Surrogate-model predictions:

ML-hybrid DFT (HSE06) gives Ca5PaN5 (Pm, #6) a bandgap calculated with spin–orbit coupling (SOC) of 1.97 eV.